| formula | symmetry | system | method | ΔEf [eV] |
|---|---|---|---|---|
| AuNbS3 | Cmcm | neutral S vacancy, S-rich | ML-r2SCAN meta-GGA | 1.24 |
| Zr4PbC2 | Cmcm | neutral Zr vacancy, Zr-rich | ML-r2SCAN meta-GGA | 3.44 |
| H6EuO12 | R-3 | neutral H vacancy defect, hydrogen-rich environment | ML-r2SCAN meta-GGA | 2.23 |
| Nd6Ir2Ag | Immm | neutral Ag vacancy defect, silver-rich environment | ML-r2SCAN meta-GGA | 1.02 |
| ZrTi4InGaC3 | Amm2 | neutral C vacancy defect, carbon-rich environment | ML-r2SCAN meta-GGA | 2.98 |
| Ca2RhB10 | Pbam | neutral Rh vacancy defect, rhodium-rich environment | ML-r2SCAN meta-GGA | 3.52 |
| ZnScAlO4 | Imma | neutral Sc vacancy defect, scandium-rich environment | ML-r2SCAN meta-GGA | 13.73 |
| Pt2Al | Pnma | neutral Pt vacancy defect, platinum-rich environment | ML-r2SCAN meta-GGA | 1.15 |
| C16H14I2N2 | P21/c | neutral N vacancy defect, nitrogen-rich environment | ML-r2SCAN meta-GGA | 1.87 |
| Ca2C | I4/mmm | neutral C vacancy, C-rich | ML-r2SCAN+rVV10 | 1.05 |
| Sr2CuO2Cl | R-3m | neutral Cu vacancy defect, copper-rich environment | ML-r2SCAN meta-GGA | 2.12 |
| Sc2Nb2P2O13 | P2/c | neutral O vacancy defect, oxygen-rich environment | ML-r2SCAN meta-GGA | 4.83 |